ML estimates.

Calculations on a NaNbO3(011) slab [No. 57] with ML-DFT-r2SCAN yield a specific surface energy of 0.8 J m-2. Calculations on the (201) surface of Li2Mg5Os3Ir3Hg2Sn3 [C2] with ML-DFT-r2SCAN yield a specific surface energy of 1.3 J m-2. Calculations on an Y2O3(11-23) slab [No. 167] with ML-DFT-r2SCAN yield a specific surface energy of 1.5 J m-2. With ML-DFT-r2SCAN, we obtain for a Ta2MoB2(001) slab [No. 8] a specific surface energy of 3.6 J m-2. Calculations on a Np2GeO(0001) slab [No. 194] with ML-DFT-r2SCAN yield a specific surface energy of 1.1 J m-2. Calculations on a Np4BTe3(112) slab [No. 139] with ML-DFT-r2SCAN yield a specific surface energy of 0.7 J m-2. With ML-DFT-r2SCAN, we obtain for a Pd3In3Ge4(111) slab [No. 229] a specific surface energy of 0.7 J m-2. Calculations on a CaFe9Ga2(321) slab [No. 141] with ML-DFT-r2SCAN yield a specific surface energy of 1.8 J m-2. Calculations on the (112) surface of BaAg2Sn2 [I4/mmm] with ML-r²SCAN+rVV10 yield a specific surface energy of 0.8 J m-2. With ML-DFT-r2SCAN, we obtain for a BaZr2PN5(11-1) slab [No. 8] a specific surface energy of 1.2 J m-2. With ML-DFT-PBEsol, we obtain for a HfTiSb(10-13) slab [No. 194] a specific surface energy of 1.5 J m-2. Calculations on an Er2Pd2Sn(111) slab [No. 127] with ML-DFT-r2SCAN yield a specific surface energy of 1.2 J m-2.